Rough figures, taken from calculations and perturbed at random

Within approximate HSE06, a nearest-neighbor pair of substitutional W on the Hf sublattice and Sn at a Hf site in monoclinic HfO2 [P21/c] is found to have a binding energy of the 0 complex of 0.19 eV.
Within approximate HSE06, oxygen in place of one arsenic atom beside arsenic at a gallium site in zinc-blende GaAs (remark: at or just beyond a band edge in HSE06) is found to have a -1/-3 ionization level above the VBM of 1.69 eV.
Zr in interstitial configuration with charge +2 in SiC [F-43m] (3C) was studied in approximate r2SCAN (remark: If the spin changes on the way, to 2 unpaired electrons, the barrier in r2SCAN could be as low as 1.84 eV), where its hopping barrier for long-range diffusion (in all three dimensions) equals 1.96 eV.